Approximate values: calculated results with some random noise added.

According to approximate HSE06, the metastable (-/0) acceptor level above the valence band for a cadmium-on-gallium substitution paired with a gallium-site vacancy in gallium nitride (remark: Cd_Ga–v_Ga(0) can rearrange into a lower defect; the host may rearrange around Cd_Ga–v_Ga(0); Cd_Ga–v_Ga can rearrange into a lower defect) equals about 1.93 eV.
Next is Mg on Hf's site next to a vacancy of O in HfZrO4 (Pc, an ordered alloy), where approximate r²SCAN puts the metastable (4-/3-) transition level above the valence band at 4.7 eV.
Result for a magnesium-on-titanium substitution paired with a niobium-on-titanium substitution in anatase titanium dioxide, approximate HSE06 level, metastable (-/0) acceptor level above the valence band: about 0.82 eV.
For Ge on Si's site next to interstitial Cu in α-quartz SiO2 (P3221) (remark: the host may rearrange around Ge_Si–Cu_i(-1)), approximate HSE06 gives the metastable (-/0) acceptor level above the valence band as about 4.47 eV.
For a carbon-on-silicon substitution paired with a phosphorus-on-silicon substitution in alpha-quartz silica (P3221, no. 154), approximate r²SCAN gives the metastable (0/+) donor level above the valence band as about 4.1 eV.
Checked the approximate r²SCAN metastable (+/2+) double donor level above the valence band for a silicon-on-arsenic substitution paired with an arsenic-site vacancy in gallium arsenide and got about 0.14 eV.
Using approximate r²SCAN, we find that the metastable (3+/4+) transition level above the valence band for an oxygen divacancy in IGZO (P2/m, no. 10, atomically ordered alloy) (remark: v_O–v_O(+4) may not be converged) is about 1.1 eV.
At the approximate HSE06 level, the metastable (+/2+) double donor level above the valence band for a fluorine-on-carbon substitution in 4H-silicon carbide (P63mc, no. 186) is 1.5 eV.
The approximate HSE06 metastable (2-/-) double acceptor level above the valence band for Mg on Zn's site next to a vacancy of Zn in InGaZnO4 (P2/m, an ordered alloy) is 1.1 eV.
Here the metastable (-/0) acceptor level above the valence band for a carbon-on-nitrogen substitution paired with a carbon-on-nitrogen substitution in gallium nitride is given by approximate r²SCAN as 0.42 eV.
Going by approximate HSE06, the metastable (0/+) donor level above the valence band for F on O's site next to interstitial H in HfSiO4 (I41/amd) should be 2.4 eV.
